Machine-learning estimates, not calculations

bixbyite Y2O3, Y vacancy in the first coordination shell of Zn on the Y sublattice / ML-predicted HSE06 (remark: shallow levels aren't counted) / ε(-1/-2) referenced to the valence band edge: 2.18 eV
wurtzite GaN, C_Ga-Fe_i pair / ML-predicted HSE06 (remark: shallow levels aren't counted) / ε(+2/+1) − E_V: 2.02 eV
monoclinic HfO2, substitutional O on the Hf sublattice beside substitutional Mn on the Hf sublattice / ML-estimated HSE06 (remark: shallow levels aren't counted) / ε(-3/-4) referenced to the valence band edge: 3.84 eV
quartz-type GeO2, nearest-neighbor pair of a Li interstitial and a B atom occupying a Ge site / ML-estimated HSE06 (remark: shallow levels aren't counted) / +1/0 level, VBM-referenced: 0.8 eV
zinc-blende ZnS in F-43m, Sb at a Zn site beside Cl at a S site / surrogate HSE06 (remark: shallow levels aren't counted) / transition level above valence band (+2/+1): 1.75 eV
monoclinic ZrO2 in P21/c, O vacancy paired with the O vacancy / surrogate HSE06 (remark: shallow levels aren't counted) / position of the +4/+3 level above the VBM: 3.44 eV
bixbyite In2O3 in Ia-3, H atom at an interstitial site beside As in place of one O atom / ML-estimated HSE06 (remark: shallow levels aren't counted) / ε(+6/+4) − E_V: 0.81 eV
rhombohedral LaAlO3, complex of gallium replacing a lanthanum atom and hafnium substituting for aluminum / ML-predicted HSE06 (remark: shallow levels aren't counted) / E(+2/+1) − E_VBM: 0.11 eV
hafnon, HfSiO4, complex of Mg replacing a Hf atom and a V_Si vacancy / ML-HSE06 (remark: shallow levels aren't counted) / ε(+1/0) − E_V: 0.31 eV
SiGe, ordered as zinc blende (the real alloy is random), 1NN complex of substitutional Sb on the Si site with the Na interstitial / ML-predicted HSE06 (remark: shallow levels aren't counted) / ε(+2/0) above the valence band maximum: 0.91 eV
zinc-blende AlAs in #216, arsenic vacancy neighboring vanadium in an interstitial position / ML-predicted hybrid DFT (HSE06) (remark: shallow levels aren't counted) / charge-state transition level (2+/1+) referenced to the VBM: 0.58 eV
wurtzite AlN, S replacing a N atom next to an extra, interstitial O atom / ML-predicted HSE06 (remark: shallow levels aren't counted) / +1/-1 thermodynamic level (from VBM): 2.49 eV
tetragonal rutile SnO2, Si at a site normally held by Sn and As occupying one O site on neighbouring sites / estimated HSE06 (remark: shallow levels aren't counted) / ε(+5/+3) − E_V: 1.01 eV
fluorite CaF2, complex of substitutional tin on the calcium sublattice and zinc on the calcium site / estimated HSE06 (remark: shallow levels aren't counted) / transition level above valence band (-2/-4): 8.96 eV
zinc-blende GaAs, La_Ga-Zn_Ga pair / ML-predicted HSE06 (remark: shallow levels aren't counted) / (0/-1) level measured from the valence band maximum: 0.1 eV
α-Al2O3 in R-3c, Cl at an interstitial site adjacent to C at a site normally held by Al / ML-estimated HSE06 (remark: shallow levels aren't counted) / E(+1/0) − E_VBM: 3.02 eV
bulk hexagonal BN, nearest-neighbour configuration of substitutional Hf on the B site and I substituting for N / surrogate HSE06 (remark: shallow levels aren't counted) / thermodynamic charge transition level (+1/0) from the valence band: 4.54 eV
β-Ga2O3, nearest-neighbor pair of oxygen at a gallium site and an As_O substitution / estimated HSE06 (remark: shallow levels aren't counted) / thermodynamic +4/+3 level above the valence band: 1.59 eV
bulk 2H-MoS2, Cu on Mo's site next to Hf on Mo's site / ML-predicted HSE06 (remark: shallow levels aren't counted) / transition level for 0/-1 relative to the VBM: 0 eV
Cu2O in Pn-3m, first-neighbour pair formed by substitutional C on the O site and Cl occupying one O site / ML-HSE06 (remark: shallow levels aren't counted) / 0/-1 thermodynamic level (from VBM): 1.35 eV
Si-I, Ag_Si-V_Si pair / ML-estimated HSE06 (remark: shallow levels aren't counted) / (-1/-2) level measured from the valence band maximum: 1.1 eV
InGaZnO4 in P2/m, V_Zn defect immediately neighbouring K at a site normally held by Ga, an ordered alloy / ML-estimated HSE06 (remark: shallow levels aren't counted) / 0/-1 thermodynamic level (from VBM): 1.38 eV
HfZrO4 in Pc, Sr_Hf-V_Zr pair, an ordered alloy / ML-HSE06 (remark: shallow levels aren't counted) / transition level for 0/-2 relative to the VBM: 1.47 eV
4H-SiC, Pt atom occupying a Si site paired with a Zn atom occupying a Si site / surrogate HSE06 (remark: shallow levels aren't counted) / ε(0/-1) referenced to the valence band edge: 0.81 eV
alpha-SnO in P4/nmm, substitutional Zn on the Sn site in the first coordination shell of the Y_Sn substitutional defect / ML-HSE06 (remark: shallow levels aren't counted) / thermodynamic charge transition level (0/-1) from the valence band: 0.26 eV
zinc-blende GaP, Br at a P site paired with Mo on the Ga site / surrogate HSE06 (remark: shallow levels aren't counted) / +3/+2 level, VBM-referenced: 0.27 eV
fluorite CeO2, Cl substituting for O next to Be at an interstitial site / surrogate HSE06 (remark: shallow levels aren't counted) / +5/+3 thermodynamic level (from VBM): 0.34 eV
zircon, ZrSiO4, S_O-V_O pair / ML-HSE06 (remark: shallow levels aren't counted) / transition level above valence band (+2/0): 3.63 eV
diamond, zinc in place of one carbon atom beside a phosphorus atom occupying a carbon site / surrogate HSE06 (remark: shallow levels aren't counted) / 0/-1 charge-state transition energy above the VBM: 2.31 eV
cubic InP in F-43m, nearest-neighbor pair of a F atom at an interstitial site and Be substituting for In / ML-estimated HSE06 (remark: shallow levels aren't counted) / thermodynamic charge transition level (-1/-2) from the valence band: 0.99 eV
wurtzite ZnO, nearest-neighbor pair of a copper interstitial and nitrogen in place of one oxygen atom / surrogate HSE06 (remark: shallow levels aren't counted) / +2/+1 level, VBM-referenced: 0.38 eV
rock-salt MgO, Ti on Mg's site next to interstitial Li / estimated HSE06 (remark: shallow levels aren't counted) / transition level above valence band (+2/+1): 4.33 eV